compound	space group	theory	estimated band gap [eV]
Cu2Au8Zn	C2/m	ML-r²SCAN	0.00